Learned estimates of DFT results for known or invented materials (not simulated directly):

Calculations on Al2IrTe6 (C2/m) with ML-r²SCAN+rVV10 yield a mean interband ε2 from 800 to 2500 nm of 8.7. Calculations on tetragonal MgHf2Au3 (P4/mmm, No. 123) with ML-r2SCAN meta-GGA yield a mean interband ε2 from 800 to 2500 nm of 33.8. With ML-r2SCAN meta-GGA, we obtain for orthorhombic MgZnAsPd4Au4 (F222, No. 22) a mean interband ε2 from 800 to 2500 nm of 43.4. Calculations on tetragonal AlGa2Co (P4/mmm, No. 123) with ML-r2SCAN meta-GGA yield a mean interband ε2 from 800 to 2500 nm of 30.9. Calculations on cubic Er3LaAg (Pm-3m, No. 221) with ML-r2SCAN meta-GGA yield a mean interband ε2 from 800 to 2500 nm of 37.7. Calculations on orthorhombic Ti5TaCo6 (Cmmm, No. 65) with ML-r2SCAN meta-GGA yield a mean interband ε2 from 800 to 2500 nm of 19.8. With ML-r2SCAN meta-GGA, we obtain for tetragonal La4Ag3Si (I4/mmm, No. 139) a mean interband ε2 from 800 to 2500 nm of 34.1. With ML-r2SCAN meta-GGA, we obtain for CaMg4Cu3 (P4/mmm) a mean interband ε2 from 800 to 2500 nm of 40.0. With ML-r2SCAN meta-GGA, we obtain for CaMg2Ge3 (P4/mmm) a mean interband ε2 from 800 to 2500 nm of 21.3. With ML-r2SCAN meta-GGA, we obtain for Sc3Cu4Sn4 (Immm) a mean interband ε2 from 800 to 2500 nm of 23.7. Calculations on monoclinic Ca4Y6SnPt7 (P2, No. 3) with ML-r2SCAN meta-GGA yield a mean interband ε2 from 800 to 2500 nm of 36.2. Calculations on cubic La3Co2BiO2 (Pm-3n, No. 223) with ML-r²SCAN+U yield a mean interband ε2 from 800 to 2500 nm of 13.8. With ML-r2SCAN meta-GGA, we obtain for monoclinic Ta3AgSi (C2, No. 5) a mean interband ε2 from 800 to 2500 nm of 38.4. With ML-r2SCAN meta-GGA, we obtain for tetragonal IrPdZnAl (P4mm, No. 99) a mean interband ε2 from 800 to 2500 nm of 26.1. With ML-r2SCAN meta-GGA, we obtain for tetragonal PtCuGa4 (P4/mmm, No. 123) a mean interband ε2 from 800 to 2500 nm of 33.6. With ML-r2SCAN meta-GGA, we obtain for tetragonal CeZn (P4/mmm, No. 123) a mean interband ε2 from 800 to 2500 nm of 39.4. With ML-r2SCAN meta-GGA, we obtain for trigonal Ba3LaHgAu3 (P3, No. 143) a mean interband ε2 from 800 to 2500 nm of 34.2. Calculations on rhombohedral ordered SnS0.5Se0.5 (R-3m, No. 166) with ML-r2SCAN meta-GGA yield a mean interband ε2 from 800 to 2500 nm of 16.4. Calculations on tetragonal Zr2CrAlN (P4/mmm, No. 123) with ML-r2SCAN meta-GGA yield a mean interband ε2 from 800 to 2500 nm of 26.7. With ML-r²SCAN+rVV10, we obtain for trigonal Ca7LaN3 (P3m1, No. 156) a mean interband ε2 from 800 to 2500 nm of 11.3. Calculations on monoclinic Sr3Ge2O2 (P21/m, No. 11) with ML-r2SCAN meta-GGA yield a mean interband ε2 from 800 to 2500 nm of 3.5. Calculations on orthorhombic Mg4Pd (Ibam, No. 72) with ML-r2SCAN meta-GGA yield a mean interband ε2 from 800 to 2500 nm of 46.6. Calculations on Ho2MgNi3Ge4 (P4/mmm) with ML-r2SCAN meta-GGA yield a mean interband ε2 from 800 to 2500 nm of 27.7. Calculations on tetragonal Pt4Pd5 (I4/mmm, No. 139) with ML-r2SCAN meta-GGA yield a mean interband ε2 from 800 to 2500 nm of 52.2. With ML-r2SCAN meta-GGA, we obtain for Y2Hf3Te2 (C2/m) a mean interband ε2 from 800 to 2500 nm of 26.1. With ML-r2SCAN meta-GGA, we obtain for YAl4Fe2Cu (P63/mmc) a mean interband ε2 from 800 to 2500 nm of 38.5. Calculations on Ag2In3Al (Cmmm) with ML-r2SCAN meta-GGA yield a mean interband ε2 from 800 to 2500 nm of 62.4. With ML-r2SCAN meta-GGA, we obtain for Ca2Nb4ZnAl3 (P-4m2) a mean interband ε2 from 800 to 2500 nm of 35.6. Calculations on hexagonal AlCuGa (P63/mmc, No. 194) with ML-r2SCAN meta-GGA yield a mean interband ε2 from 800 to 2500 nm of 34.4. Calculations on tetragonal Ti6MoFe (I4/mmm, No. 139) with ML-r2SCAN meta-GGA yield a mean interband ε2 from 800 to 2500 nm of 42.4. With ML-r2SCAN meta-GGA, we obtain for orthorhombic CaCu4Si2 (Fmmm, No. 69) a mean interband ε2 from 800 to 2500 nm of 27.7. With ML-r²SCAN+rVV10, we obtain for monoclinic Sr6IrCu (C2/m, No. 12) a mean interband ε2 from 800 to 2500 nm of 26.2.